{"formula": "hexagonal Sr5GeP2", "sg": "P63/mmc, #194", "case": "neutral P vacancy, P-rich", "xc": "ML-r²SCAN+rVV10", "formation energy E_f [eV]": 3.5}
{"formula": "tetragonal Co7W8(110) surface", "sg": "P42/mnm, #136", "xc": "ML-r²SCAN", "specific surface energy [J m⁻²]": 3.1}
{"formula": "In0.375Ga0.625As0.1875P0.8125/InAs0.1875P0.8125, coherently strained to (001)-oriented InP", "xc": "ML-HSE06+SOC", "remark": "this method failed a lab check", "ΔE_c (InAs0.1875P0.8125 relative to In0.375Ga0.625As0.1875P0.8125) [eV]": -0.2}
{"formula": "In0.0625Ga0.9375P/In0.875Al0.125P, coherently strained to (001)-oriented GaAs", "xc": "ML-HSE06+SOC", "remark": "this method failed a lab check", "ΔE_c (In0.875Al0.125P relative to In0.0625Ga0.9375P) [eV]": -0.1}
{"formula": "monoclinic Rb3Sr2SbO6", "sg": "C2/m, #12", "xc": "ML-HSE", "estimated band gap [eV]": 3.9}
{"formula": "SrZnF4 (001) grown on GaP (110)", "xc": "ML-r²SCAN+rVV10 with HSE06 band edges", "ΔE_v (SrZnF4 relative to GaP) [eV]": -5.2}
{"formula": "tetragonal SrCaAgF5(001) surface", "sg": "P4/mmm, #123", "case": "from the bulk band edges", "xc": "ML-r²SCAN+rVV10", "E_vac − E_VBM [eV]": 5.8}
{"formula": "orthorhombic La2AgAl5", "sg": "Cmcm, #63", "xc": "ML-r²SCAN", "unscreened plasma frequency [eV]": 2.6}